Rough figures, taken from calculations and perturbed at random

The (Ca$_\text{Al}$ + Y$_\text{Al}$) complex in alpha-aluminium oxide was studied in approximate HSE06 hybrid DFT, where its transition level ε(0/-) measured from the VBM equals 1.58 eV.

Within approximate HSE06 hybrid DFT, Si on In's site next to interstitial H in zinc-blende InP [F-43m] is found to have a transition level ε(2+/0) measured from the VBM of 1.16 eV.